ML estimates for real and hypothetical materials:

## Hf3Ti14CrTe36 [C2/m, no. 12]
ML-r2SCAN+rVV10 results
ΔEf: -0.82 eV/atom

## Cu6Si3Ag2O10 [P42/mnm], (100) surface
ML-r2SCAN+rVV10 results
surface energy per unit area: 0.86 J/m²

## Sc4Ni2CoZn [R-3m, no. 166]
ML-r²SCAN results
bulk modulus B0: 100 GPa

## amorphous Se96Ba4 oxide
ML-r²SCAN results
remark: a learned potential made the glass
DC dielectric constant: 10.1

## Pr3MoO6(BO3) [P63], neutral Pr vacancy, Pr-rich
ML-r²SCAN results
defect formation energy: 13.33 eV

## BaZrO3(10-11) [R-3, no. 148]
ML-r²SCAN results
E_vac − E_VBM: 4.60 eV

## orthorhombic calcium bromide (100) covered by cubic silver bromide (100)
ML-r2SCAN+rVV10 with HSE06 band edges results
ΔEv (film relative to the substrate): 1.50 eV

## K0.5Na0.5NbO3/strontium stannate heterojunction (substrate: KTa0.5Sb0.5O3(001))
an ML model of a dielectric-dependent hybrid with spin–orbit coupling results
remark: this method failed a lab check
ΔEc (second layer relative to the first layer): 0.77 eV